Estimated by a model fitted to DFT

ML-HSE06 predicts that N on Ga's site next to interstitial Be in wurtzite GaN [P63mc] has an association energy for (N_Ga–Be_i)⁻¹ formed from N_Ga⁻¹ + Be_i⁺² + 2 e⁻ (energy cost of separating the pair) of 4.12 eV.
ML-estimated HSE06 gives Ba on Zr's site next to In on Zr's site in monoclinic ZrO2 [P21/c] an association energy for (Ba_Zr–In_Zr)⁻¹ formed from Ba_Zr⁰ + In_Zr⁻¹ (energy cost of separating the pair) of 0.82 eV.
surrogate HSE06 gives a Se dopant on a Si site neighboring a Cu interstitial defect in 4H-SiC an association energy for (Se_Si–Cu_i)⁻¹ formed from Se_Si⁰ + Cu_i⁻¹ (energy cost of separating the pair) of 0.89 eV.
estimated HSE06 predicts that a Be dopant on a Mg site neighboring a Na interstitial defect in MgO has an association energy for EF = Ev + Eg/2 (energy cost of separating the pair) of 0.49 eV.
ML-predicted HSE06 predicts that a Cu dopant on a Zr site neighboring a N dopant on an O site in ordered Hf0.5Zr0.5O2 [Pc, #7] (long-range-ordered alloy) has an association energy for (Cu_Zr–N_O)⁺⁴ formed from Cu_Zr⁻¹ + N_O⁺⁵ (energy cost of separating the pair) of 3.44 eV.
ML-estimated HSE06 predicts that Ca on Ti's site next to Zr on Ti's site in tetragonal SrTiO3 [I4/mcm] has an association energy for (Ca_Ti–Zr_Ti)⁻² formed from Ca_Ti⁻² + Zr_Ti⁰ (energy cost of separating the pair) of -0.16 eV.
surrogate HSE06 gives a Li dopant on a La site neighboring a N dopant on an O site in A-La2O3 an association energy for (Li_La–N_O)⁺¹ formed from Li_La⁻² + N_O⁺³ (energy cost of separating the pair) of 2.11 eV.
estimated HSE06 gives a W dopant on a Ga site neighboring a Cu interstitial defect in GaAs an association energy for (W_Ga–Cu_i)⁺¹ formed from W_Ga⁰ + Cu_i⁺¹ (energy cost of separating the pair) of 0.44 eV.
estimated HSE06 predicts that a C dopant on an O site neighboring a Nb dopant on a Ge site in α-quartz GeO2 [P3_121, #152] has an association energy for (C_O–Nb_Ge)⁺¹ formed from C_O⁰ + Nb_Ge⁺¹ (energy cost of separating the pair) of 0.07 eV.
surrogate HSE06 gives a Lu dopant on an Al site neighboring a N dopant on an O site in theta-Al2O3 [C2/m, #12] an association energy for EF = Ev + Eg/2 (energy cost of separating the pair) of -0.14 eV.
ML-predicted HSE06 predicts that a Hf dopant on a Ga site neighboring a Mn interstitial defect in beta-Ga2O3 has an association energy for (Hf_Ga–Mn_i)⁺² formed from Hf_Ga⁺¹ + Mn_i⁺¹ (energy cost of separating the pair) of -0.41 eV.
ML-predicted HSE06 gives a Li interstitial defect neighboring a Ni interstitial defect in Si an association energy for (Li_i–Ni_i)⁺¹ formed from Li_i⁺¹ + Ni_i⁰ (energy cost of separating the pair) of 0.08 eV.